Formula	Space group	System	Method	Remark	Formation energy with Fermi level in mid gap [eV]
GeS2	P2_1/c	S vacancy, defect formation energy minimized over growth conditions	ML-r2SCAN+rVV10 with HSE06 band edges	further charges may be stable	0.83
O9Te2V2	P2_1/c	O-site Cl, defect formation energy minimized over growth conditions	ML-r2SCAN+rVV10 with HSE06 band edges	further charges may be stable	0.67
S2Zr	R-3m	H interstitial, defect formation energy minimized over growth conditions	ML-r2SCAN+rVV10 with HSE06 band edges	further charges may be stable	0.67
Sr3As2F	C2/c	As on F's site, in the growth that favours it most	ML-r2SCAN+rVV10 with HSE06 band edges	further charges may be stable	1.79
brownmillerite Ba2In2O5	-	In-on-Ba antisite defect, defect formation energy minimized over growth conditions	ML-r2SCAN with HSE06 band edges	further charges may be stable	0.64
Ba3Mg4O7	Immm	O-site Pd, defect formation energy minimized over growth conditions	ML-r2SCAN with HSE06 band edges	further charges may be stable	2.95
Cu2HfSeTe2	C2/m	Hf-site Mn, defect formation energy minimized over growth conditions	ML-r2SCAN with HSE06 band edges	further charges may be stable	0.42
PdHfS2	P21/m	F on S's site, in the growth that favours it most	ML-r2SCAN+rVV10 with HSE06 band edges	further charges may be stable	1.43
BAs	F-43m	Te on As's site, in the growth that favours it most	ML-r2SCAN with HSE06 band edges	further charges may be stable	1.97
Al2InP3	Cc	Al-on-In antisite defect, defect formation energy minimized over growth conditions	ML-r2SCAN with HSE06 band edges	further charges may be stable	0.02
BaHf2O5	C2/m	H interstitial, defect formation energy minimized over growth conditions	ML-r2SCAN with HSE06 band edges	further charges may be stable	0.51
GeSe2	P2_1/c	Ge-site As, defect formation energy minimized over growth conditions	ML-r2SCAN+rVV10 with HSE06 band edges	further charges may be stable	0.83
PtSbSc	F-43m	Sb-site Ge, defect formation energy minimized over growth conditions	ML-r2SCAN with HSE06 band edges	further charges may be stable	-0.39
chalcopyrite GeMgP2	-	Ge-site Sn, defect formation energy minimized over growth conditions	ML-r2SCAN with HSE06 band edges	further charges may be stable	0.22
SnW2Se6	P-1	Li on Sn's site, in the growth that favours it most	ML-r2SCAN with HSE06 band edges	further charges may be stable	0.29
Bi2CaO4	C2/c	O-site N, defect formation energy minimized over growth conditions	ML-r2SCAN with HSE06 band edges	further charges may be stable	3.30